This document contains no calculations or measurements, only machine-learned estimates of what each named method would give. Some random noise has been added.

Entry for an interface between YSi and SiGe(110) containing substitutional Al (remark: an idealized interface): surrogate r2SCAN dopant segregation energy = -0.3 eV.
For the interfacial dopant segregation energy for a single N atom replacing Si placed at the PtTe2-on-Si(110) interface (remark: an idealized interface), the surrogate r2SCAN value is about -1.7 eV.
Evaluating the segregation energy (minimum dopant energy over interface sites minus its energy within the semiconductor) for an interstitial Fe atom placed at the Ni-on-Si(001) interface (remark: an idealized interface) with surrogate r2SCAN gives -2.3 eV.
For the interface segregation energy (referenced to the dopant inside the semiconductor, negative if the best interface site attracts it) of the RuZn3 (relaxed from COD 7007706)/Si(001) heterointerface hosting an interstitial W atom (remark: an idealized interface), surrogate r2SCAN yields -2.8 eV.
In the surrogate r2SCAN description of Sc at an interstitial site located at the Ge(110)/ZrZn boundary (remark: an idealized interface), the segregation energy (energy change on moving the dopant from inside the semiconductor to its most stable interface site) is -1.5 eV.
The surrogate r2SCAN solute segregation energy (energy with the dopant at its preferred interface site less that with it in the semiconductor) for the LaRu2/Ge(001) interface with interstitial Cl (remark: an idealized interface) is -4.5 eV.
Surrogate r2SCAN predicts the segregation energy for a single Fe interstitial at an interface site in the VNi2Ga (relaxed from COD 1522462)/SiGe(110) stack (remark: an idealized interface) to be about -2.09 eV.
